Properties predicted by machine learning:

Formula & Symmetry & Functional & Conduction-band effective mass [mₑ] \\
\hline
ordered GaAs0.75P0.25 & P-43m & ML-r²SCAN+rVV10 & 0.098 \\